Ga0.4375Al0.5625P/Hg0.1875Mg0.8125S heterojunction on a (001) Al0.0625Ga0.9375As substrate by ML-HSE06 + spin-orbit coupling (remark: this method failed a lab check) -> conduction band offset (Hg0.1875Mg0.8125S relative to Ga0.4375Al0.5625P) -0.1 eV
Ca4Mn5O18Sr2Ti (space group #147) by ML-r²SCAN+U -> predicted band gap E_g 1.5 eV
Y2GeO5 (space group Pnma), interstitial Li by an ML model of the study of a defect (r²SCAN, against HSE06's band edges) (remark: further charges may be stable) -> ΔH_f of the defect at E_F = E_VBM + E_g/2 in its most favorable growth limit 0.5 eV
(21-31) CrCsGeO3Se surface (space group #148) by ML-r2SCAN -> ionization potential (IP) 4.0 eV
Ca(111) on TaN-ended TaN(10−11) (tungsten carbide structure) by ML-r²SCAN+rVV10 (remark: this method failed a lab check) -> interface separation energy 2.2 J m-2
glassy 48.5Ta2O5–48.5ZnO–3La2O3 (mol%) by ML-r²SCAN+rVV10 (remark: a learned potential made the glass) -> density (d) 7.3 g/cm³
two-layer GaTe slab by ML-r²SCAN+rVV10 (remark: this method failed a lab check) -> separation energy per unit area 0.23 J m-2
Pna21 ZnSiN2 (100) on top of I-4 Cu2ZnSnS4 (100) by ML-r²SCAN+rVV10 with HSE06 band edges -> valence band offset (ZnSiN2 relative to Cu2ZnSnS4) -1.6 eV